Estimated by a model fitted to DFT

| compound | case | theory | association energy (neutral defects, positive = bound) [eV] |
|---|---|---|---|
| monoclinic HfO2 | pair made of As replacing Hf and an interstitial K atom | ML-DFT-HSE06 | 3.24 |